Machine-learning estimates, not calculations

- alpha-Al$_2$O$_3$, selenium–fluorine complex (Se$_{\mathrm{O}}$–F$_{\mathrm{O}}$): ML-hybrid DFT (HSE06) (remark: shallow levels aren't counted) transition level ε(3+/2+) measured from the VBM 1 eV
- C (space group Fd$\bar{3}$m), sulfur–gallium complex (S$_{\mathrm{C}}$–Ga$_{\mathrm{C}}$): ML-hybrid DFT (HSE06) complex binding energy ((Ga$_{\mathrm{C}}$-S$_{\mathrm{C}}$)$^{-}$ formed from Ga$_{\mathrm{C}}^{-}$ + S$_{\mathrm{C}}^{0}$, positive if bound) 0.54 eV